Estimates, from a fitted model

C₃Cl₁₅Cs₄N₃Pb₂, ML-estimated highest phonon frequency: 170 meV (RT)
Gd₃O₇Ta, ML-estimated highest phonon frequency: 110 meV (RT)
C₁₂H₄Br₂Cl₂O₂S₄, ML-estimated highest phonon frequency: 400 meV (RT)
Sr11ZnTeRu6O27, ML-estimated highest phonon frequency: 95 meV (RT)